Formula; Space group; Case; Functional; Remark; Result
Al2O3 covered by Mo3Ca; -; -; ML-DFT (r2SCAN); "a learned potential made the glass; this method failed a lab check"; eWF 3.3 eV
Si2Ag6Hg3GeSe12; P4/nmm; -; ML-DFT (r2SCAN); without LO-TO splitting; highest Γ-point phonon frequency 440 cm^-1
Pnma GeS(100) with a P63/mmc Ti3SiC2(0001) overlayer; -; -; ML-r2SCAN+rVV10 with HSE06 band edges; this method failed a lab check; electron Schottky barrier 0.5 eV
Cm AlGa3N4(010) [wurtzite (11-20)] with a Pmmn Cu3Al(100) overlayer; -; -; ML-r2SCAN+rVV10 with HSE06 band edges; this method failed a lab check; electron Schottky barrier 1.5 eV
C14H10CdI6O6; C2/c; -; ML-r2SCAN+rVV10; -; mh* 4 mₑ
P63/mmc BaAgSb(0001) on R-3m SnSb2Te4(0001); -; -; ML-r2SCAN+rVV10; this method failed a lab check; W_sep 0.6 J m-2
4H-SiC(0001) contacted by Ni2Si; -; -; ML-r2SCAN with HSE06 band edges; this method failed a lab check; electron Schottky barrier 1.5 eV
amorphous Si72Al28 oxide; -; -; ML-DFT (r2SCAN); a learned potential made the glass; εs 4.5
Ba3Ra3Si4O14; Pc; -; ML-DFT (r2SCAN); -; E_f -3.2 eV atom⁻¹
1L SnSe2/Cu3Au(111); -; -; ML-r2SCAN+rVV10 with HSE06 band edges; this method failed a lab check; electron Schottky barrier 0.0 eV
Ti2Ni2Ga; P4/mbm; (111) surface; ML-RPBE; -; ΔE_Cl (RPBE) -2.0 eV
Ni(001)/N-terminated Ti3AlN(001); -; -; ML-r2SCAN+rVV10; this method failed a lab check; W_sep 4.0 J m-2